Machine-learning estimates, not calculations

Q: What does ML-predicted HSE06 give for the Be–Fe complex (Be_Zr–Fe_Hf) in ordered Hf0.5Zr0.5O2 in Pc, #7 (long-range-ordered alloy) (remark: shallow levels aren't counted)?
A: The transition level ε(0/+1) measured from the VBM is 0.84 eV.

Q: What does ML-predicted HSE06 give for C on O's site next to I on O's site in rhombohedral LaAlO3 in R-3c (remark: shallow levels aren't counted)?
A: The acceptor ionization energy (−1/0) is 3.34 eV.

Q: What does ML-estimated HSE06 give for the Cu–K complex (Cu_Sn–K_Sn) in rutile SnO2 (remark: shallow levels aren't counted)?
A: The transition level ε(−5/−4) measured from the VBM is 2.78 eV.

Q: What does ML-predicted HSE06 give for the Si–vacancy complex (Si_O–V_O) in tetragonal SrTiO3 in I4/mcm, #140 (remark: shallow levels aren't counted)?
A: The transition level ε(+2/+6) measured from the VBM is 2.24 eV.

Q: What does surrogate HSE06 give for the Al–Co complex (Al_Si–Co_Si) in 3C-SiC in F-43m, #216 (remark: shallow levels aren't counted)?
A: The transition level ε(−2/−1) measured from the VBM is 1.89 eV.

Q: What does ML-HSE06 give for the Ca–Y complex (Ca_Si–Y_Si) in low quartz (SiO2) (remark: shallow levels aren't counted)?
A: The transition level ε(−2/−1) measured from the VBM is 3.94 eV.

Task: estimate the surrogate HSE06 result for the Y–Y complex (Y_Cu–Y_Cu) in cuprite Cu2O (remark: shallow levels aren't counted).
Answer: transition level ε(+2/+3) measured from the VBM 0.21 eV

Q: What does ML-HSE06 give for the As–In complex (As_In–In_P) in InP (remark: shallow levels aren't counted)?
A: The transition level ε(+1/+2) measured from the VBM is 0.27 eV.

Q: What does ML-estimated HSE06 give for the In–N complex (In_Hf–N_i) in m-HfO2 (remark: shallow levels aren't counted)?
A: The transition level ε(+2/+3) measured from the VBM is 0.12 eV.

Q: What does surrogate HSE06 give for the I–Ti complex (I_O–Ti_Al) in α-Al2O3 (remark: shallow levels aren't counted)?
A: The transition level ε(−2/0) measured from the VBM is 7.61 eV.

Task: estimate the estimated HSE06 result for the W–vacancy complex (W_Al–V_Al) in AlN (remark: shallow levels aren't counted).
Answer: transition level ε(−3/−2) measured from the VBM 5.41 eV

Q: What does ML-predicted HSE06 give for B on Si's site next to Sc on Ge's site in zinc-blende SiGe in F-43m (an ordered alloy) (remark: shallow levels aren't counted)?
A: The acceptor ionization energy (−1/0) is 0.11 eV.

Q: What does ML-estimated HSE06 give for the In–W complex (In_Ti–W_Ti) in rutile (TiO2) (remark: shallow levels aren't counted)?
A: The transition level ε(+1/+2) measured from the VBM is 0.22 eV.

Task: estimate the ML-predicted HSE06 result for the B–Li complex (B_Al–Li_Al) in AlAs (remark: shallow levels aren't counted).
Answer: transition level ε(−2/−1) measured from the VBM 0.83 eV

Q: What does ML-HSE06 give for F on O's site next to In on Si's site in Si2N2O in Cmc21 (remark: shallow levels aren't counted)?
A: The transition level ε(0/+1) measured from the VBM is 0.14 eV.

Task: estimate the surrogate HSE06 result for the Mn–vacancy complex (Mn_Ge–V_O) in rutile GeO2 in P42/mnm, #136 (remark: shallow levels aren't counted).
Answer: transition level ε(+2/+3) measured from the VBM 0.4 eV